InRbS [Pnma] / ML-r²SCAN / bulk modulus 16 GPa
O14SrTa3Tl3Zn [R-3m] / ML-r²SCAN+rVV10 / bulk modulus 169 GPa
Cu9Ga3La6O21Sr2V [P-1] / ML-r²SCAN+U / bulk modulus 116 GPa
Mg7O12Pb2Te [P21/m] / ML-r²SCAN / bulk modulus 110 GPa
GeSSc2 [Pbam] / ML-r²SCAN+rVV10 / bulk modulus 93 GPa
Cu2ZnBr4 [I-42m] / ML-r²SCAN / bulk modulus 24 GPa
CaO4S [P213] / ML-r²SCAN / bulk modulus 56 GPa
Co3Mo16N9Nb8 [C222] / ML-r²SCAN / bulk modulus 290 GPa
Ho2C2Te [C2/c] / ML-r²SCAN / bulk modulus 79 GPa
Ag3LuZn [Immm] / ML-r²SCAN / bulk modulus 91 GPa
Bi2Cu8In [Immm] / ML-r²SCAN / bulk modulus 90 GPa
AgBi2KSe6Zn2 [I222] / ML-r²SCAN / bulk modulus 32 GPa
Se6Sr3Te [R-3] / ML-r²SCAN / bulk modulus 36 GPa
AgMnZr2Se6 [C2] / ML-r²SCAN+rVV10 / bulk modulus 45 GPa
Ir7Ta3 [P-1] / ML-r²SCAN / bulk modulus 331 GPa
Fr2H15Pt4Rb9Sb2 [P21/c] / ML-r²SCAN / bulk modulus 15 GPa